- Y3SbIr6SeS8 (No. 111), (101) surface: ML-r2SCAN surface formation energy 0.84 J m⁻²
- LaSc6PSe3S10 (No. 1): ML-HSE06 electronic contribution to the dielectric constant 6.90